Zn5Mn2O8 [R-3] was studied in ML-r²SCAN, where its bulk elastic modulus equals 159 GPa. Within ML-r²SCAN+rVV10, Pt(001) on BaF2(111) (fluorite structure) (remark: this method failed a lab check) is found to have a work of separation W_sep of 0.61 J m-2.